Estimates from a network trained on simulations for possibly hypothetical materials

the interface of AgNbO3 with K0.5Na0.5NbO3, coherently strained to (001)-oriented BaTiO3 was studied in an ML model of a dielectric-dependent hybrid + SOC (remark: this method failed a lab check), where its hole barrier from the first layer into the second equals 0.63 eV.
AgNbO3/K0.5Ag0.5TaO3 on BaSn0.5Ge0.5O3(001) was studied in an ML model of a dielectric-dependent hybrid + SOC (remark: this method failed a lab check), where its hole barrier from the first layer into the second equals 0.57 eV.
KTaO3/KTa0.75Sb0.25O3 on NaNbO3(001) was studied in an ML model of a dielectric-dependent hybrid + SOC (remark: this method failed a lab check), where its hole barrier from the first layer into the second equals 0.21 eV.
Within an ML model of a dielectric-dependent hybrid + SOC, the interface of β-Al0.75In0.5Ga0.75O3 with β-(Al0.125Ga0.875)2O3, coherently strained to (−201)-oriented β-Al0.75Ga1.25O3 (remark: this method failed a lab check) is found to have a hole barrier from the first layer into the second of 0.38 eV.
Within an ML model of a dielectric-dependent hybrid + SOC, the interface of β-(In0.125Ga0.875)2O3 with β-Al1.25In0.25Ga0.5O3, coherently strained to (001)-oriented β-Al0.5Ga1.5O3 (remark: this method failed a lab check) is found to have a hole barrier from the first layer into the second of 0.25 eV.
Ba0.5Sr0.5TiO3/K0.5Ag0.5TaO3 on NdScO3(001) was studied in an ML model of a dielectric-dependent hybrid + SOC (remark: this method failed a lab check), where its hole barrier from the first layer into the second equals 0.16 eV.
Within an ML model of a dielectric-dependent hybrid + SOC, β-Al0.25In0.25Ga1.5O3/β-Al1.5Ga0.5O3 on β-Ga2O3(001) (remark: this method failed a lab check) is found to have a hole barrier from the first layer into the second of 0.29 eV.
Within an ML model of a dielectric-dependent hybrid + SOC, the interface of β-(Al0.75In0.25)2O3 with β-(Al0.375Ga0.625)2O3, coherently strained to (010)-oriented β-Al0.5Ga1.5O3 (remark: this method failed a lab check) is found to have a hole barrier from the first layer into the second of -0.25 eV.
Within an ML model of a dielectric-dependent hybrid + SOC, the interface of SrHf0.75Sn0.25O3 with KTaO3, coherently strained to (001)-oriented LaLuO3 (remark: this method failed a lab check) is found to have a hole barrier from the first layer into the second of -0.55 eV.
KTaO3/NaSbO3 on KSbO3(001) was studied in an ML model of a dielectric-dependent hybrid + SOC (remark: this method failed a lab check), where its hole barrier from the first layer into the second equals 0.39 eV.
Within an ML model of a dielectric-dependent hybrid + SOC, the interface of β-(Al0.375Ga0.625)2O3 with β-Al0.75In0.25GaO3, coherently strained to (010)-oriented β-Al0.25In0.5Ga1.25O3 (remark: this method failed a lab check) is found to have a hole barrier from the first layer into the second of 0.03 eV.
Within an ML model of a dielectric-dependent hybrid + SOC, the interface of β-(Al0.25Ga0.75)2O3 with β-Al0.5In0.5GaO3, coherently strained to (−201)-oriented β-Al0.75In0.25GaO3 (remark: this method failed a lab check) is found to have a hole barrier from the first layer into the second of -0.42 eV.